Estimated by a model fitted to DFT

Compound, Method, Ideal work of separation [J m-2]
orthorhombic Ca2Si(100) with an orthorhombic ScAlO3(110) overlayer, ML-r2SCAN+rVV10, 1.63